Estimated by a model fitted to DFT

4H-carborundum, substitutional bismuth on the carbon site complexed with antisite carbon on the silicon sublattice (Bi_C–C_Si) | ML-estimated HSE06 | pairing energy (p-type limit, E_F = E_v, positive = bound): 1.94 eV